The following values are all machine-learning estimates of the named functional's results, rather than calculations or measurements. Some random noise has been added.

Modelling the interface between Ag(111) and TiSi2(111) (C49 structure) containing H impurities at 5.8e14 cm⁻² (remark: not checked against measurements) with ML-predicted r2SCAN, one finds that the relaxed interfacial work of separation is about 1.0 J/m2.
Turning to the interface between Au(001) and scheelite-type CaWO4(001) containing an amount of Al equivalent to 1 ML (remark: not checked against measurements), the ML-predicted r2SCAN work of separation after relaxation amounts to 0.36 J/m².
In the ML-predicted r2SCAN+rVV10 description of the Nb(110)/YF3(010) (β-YF3 structure) stack with a sheet density of 1.2e15 Zr atoms per cm² between the layers (remark: this method failed a lab check: a work of adhesion's change between two substrates), the work of separation (relaxed, with the impurity staying on whichever surface gives the lower energy) is 0.8 J/m².
Within ML-predicted r2SCAN, the relaxed separation work (lower of the values for leaving the impurity on the film or on the substrate) for an interface holding 2.8 S atoms per square nanometre between Ba(110) and rock salt-type MgO(001) (remark: not checked against measurements) comes to about 0.0 J/m².
For Au(111) in contact with Pt-ended PtCoO2(0001) (delafossite structure) across an interface containing H at a coverage of 0.86 ML (remark: not checked against measurements), the work of separation at the ML-predicted r2SCAN level of theory is about 0.14 J/m².
Checked the ML-predicted r2SCAN impurity-modified work of separation for Au(001)/MnP-type NiGe(011) with N at a dose of 3.7e14 cm^-2 between film and substrate (remark: not checked against measurements) and got 1.32 J/m2.
